| crystal | method | remark | result |
|---|---|---|---|
| ZrRu2 on Ge(110) | ML-DFT (r2SCAN) | - | areal energy density of the interface 0.25 J/m² |
| CuAlS₂ (101) [I4̄2d]/Bi₂Al₄O₉ (001) [Pbam] heterojunction, coincidence cell 2 | ML-r2SCAN+rVV10 with HSE06 band edges | - | band offset VBM(CuAlS₂) − VBM(Bi₂Al₄O₉) 1.46 eV |
| RhPb/BeTe (001) stack | ML-r2SCAN with HSE06 band edges | this method failed a lab check | Schottky barrier height for electrons 1.99 eV |
| largely disordered WY/HfO₂ gate stack, with 4.5 interfacial O atoms per nm² | ML-DFT (r2SCAN) | a learned potential made the glass; this method failed a lab check | eWF 3.39 eV |